Machine-learning estimates for possibly hypothetical materials (not simulated directly):

* orthorhombic Sr2BaWN4 (Pmn21, #31): ML-r²SCAN estimated band gap 2.26 eV